Estimates, from a fitted model

Columns: ML-estimated elastic constant C12 [GPa]; ML-estimated formation energy [eV/at.]; ML-estimated elastic modulus E [GPa]; ML-estimated Debye temperature [kelvins]; ML-estimated coefficient of thermal conductivity [W/(m K)]
YGa₃SiNi, 61, -0.59, 140, 359, 18.7
Li7Ca3, 10.6, -0.02, 11, 255, 65
SrCu₂Cl₂N₄O₁₆, 20.3, -0.57, 31, 269, 1.58
Fe0.82Pd0.18, 131, -0.02, 180, 386, 61
LiCrSe₂, 32.9, -1.0, 79, 286, 1.75
BaCl₃Rb (No. 221), 10.5, -2.7, 25, 182, 1.06
SiMo₅C₂, 201, -0.23, 340, 503, 17.8
Ni₀.₂₆Co₀.₇₄, 163, -0.05, 220, 468, 126
CaTlF₃, 28.3, -3.2, 62, 263, 1.38
Br₀.₈Cl₀.₂K (No. 225), 6.5, -2.1, 20, 178, 2.78
Cs₂Rb₂TeO₅, 20.3, -1.7, 37, 197, 0.71
GdNi₂N₂C, 115, -0.53, 180, 399, 12.7
SrN1.9Br0.1O6, 27.8, -1.1, 33, 291, 1.90
Mg2MnO4, 103, -2.6, 200, 670, 6.3
LuB2Rh2C, 184, -0.59, 170, 330, 23.4
YbSi₂Rh₃, 92, -1.0, 230, 390, 22.7